Estimates, from a fitted model

For each compound: ML-estimated elastic constant C44 [gigapascals]; ML-estimated enthalpy of formation from the elements [eV/atom]; ML-estimated point of fusion [K]; ML-estimated atomic volume Ω [Å³]; ML-estimated microhardness [GPa]
ZrC0.47N0.47 (Fm-3m, No. 225), 179 -1.58 3464 12.4 21
Co0.01Ru0.99, 190 0.00 2494 13.6 3.3
Ni2MnP, 90 -0.52 1323 11.5 4.8
Hf0.4Zr1.6N0.985, 80 -1.43 2453 15.9 10
Cs2NaBiBr6, 8.2 -1.51 887 37 0.60
Gd7AlNi4Ge12, 51 -0.76 1513 19.0 5.1